Surrogate-model predictions

Crystal & Theory & Remark & Work of separation [J m-2] \\
\hline
orthorhombic Ta$_{3}$S$_{2}$ (010)/trigonal Ta$_{2}$C (0001) junction & ML-estimated r2SCAN+rVV10 & - & 2.14 \\
I41md TaP(001) on R-3m NaN3(11-20) & ML-estimated r2SCAN+rVV10 & this method failed a lab check: work of separation & 2.42 \\
Pd (111)/OsB$_{2}$ (110) & ML-estimated r2SCAN+rVV10 & this method has passed no lab check, and failed one on pairs that react & 3.91 \\
cubic BaZrO$_{3}$ (100)/cuprite Cu$_{2}$O (110) junction & ML-estimated r2SCAN+rVV10 & - & 1.66 \\